Task: estimate the ML-r2SCAN+D3 result for melt-quenched amorphous GeAsTe (atomic ratio Ge:As:Te = 30:14:56) (remark: a learned potential made the glass).
Answer: estimated bandgap energy with band tails omitted 0.96 eV

Q: What does ML-r²SCAN give for Ga2ZnGeP4 (I-42m, #121) (temperature: 300)?
A: The average lattice thermal conductivity κL at 300 K without isotope scattering (Boltzmann transport equation, r2SCAN) is 60 W m-1 K-1.

Task: estimate the ML-r²SCAN result for amorphous Si50Sr38Ta12 oxynitride with 15% N (remark: a learned potential made the glass).
Answer: energy of formation -2.81 eV atom⁻¹

Task: estimate the ML-PBE0 result for AlLiAgCsO3 (I-4m2, #119).
Answer: estimated E_gap 4.27 eV

Task: estimate the ML-r²SCAN result for the (01-11) ordered Mg2Zr0.25Ti0.75N2 surface (P-3m1, #164).
Answer: E_surf 1.14 J/m^2

Task: estimate the ML-HSE result for a beryllium-on-indium antisite in In3Al3Be2MgS12 (P2_1, #4) (remark: further charges may be stable).
Answer: (0/−) defect level above the top of the valence band 0.69 eV

Q: What does ML-HSE give for melt-quenched amorphous SnSe (atomic ratio Sn:Se = 11:89) (remark: a learned potential made the glass)?
A: The estimated bandgap energy with band tails omitted is 2.00 eV.

Q: What does ML-r2SCAN+rVV10 give for the Ni(001)/ZnAl2O4(001) (spinel type) interface (remark: this method failed a lab check)?
A: The interfacial cleavage energy is 1.38 J/m^2.

Q: What does ML-r2SCAN with HSE06's shift give for melt-quenched amorphous GeAsTe (atomic ratio Ge:As:Te = 40:23:37) (remark: a learned potential made the glass; this method failed a lab check)?
A: The estimated Tauc-plot optical bandgap is 0.42 eV.

Q: What does ML-r²SCAN give for SrAlSbO5 (C2/c) (remark: without LO-TO splitting)?
A: The top zone-centre optical mode is 858 cm⁻¹.

Q: What does ML-r2SCAN+rVV10 give for In3CsS5 (P2_1/c, #14) (temperature: 300)?
A: The average lattice thermal conductivity κL at 300 K without isotope scattering (Boltzmann transport equation, r2SCAN) is 0.49 W m-1 K-1.

Q: What does ML-r2SCAN+U+rVV10 give for NaAgAu2F8 (P2/m)?
A: The compression modulus is 35.7 GPa.

Q: What does ML-r²SCAN give for Ba3Sc on an amorphous HfSiO4 substrate (remark: a learned potential made the glass; this method failed a lab check)?
A: The effective work function is 3.60 eV.

Task: estimate the ML-r²SCAN result for Ni on α-Ga2O3(0001).
Answer: specific interfacial energy 2.04 J/m^2

Task: estimate the ML-r²SCAN result for Mn4As3Se (Cmmm).
Answer: estimated E_gap 0.00 eV

Task: estimate the ML-r2SCAN+rVV10 result for Y3RbSe5 (P6_3, #173).
Answer: static εr 13.8